Compound  Space group  Theory  Longitudinal wave velocity [km/s]
CdSnMgF6  R-3  ML-r2SCAN+U  4.3
rhombohedral YZrGa$_{2}$Sb  R$\bar{3}$m, No. 166  ML-DFT (r2SCAN)  4.9
triclinic Gd$_{2}$Zn(SeO$_{4}$)$_{2}$(TeO$_{3}$)$_{2}$  P$\bar{1}$, No. 2  ML-DFT (r2SCAN)  4.0
tetragonal YV$_{2}$Zn$_{4}$  I4/mmm, No. 139  ML-DFT (r2SCAN)  5.3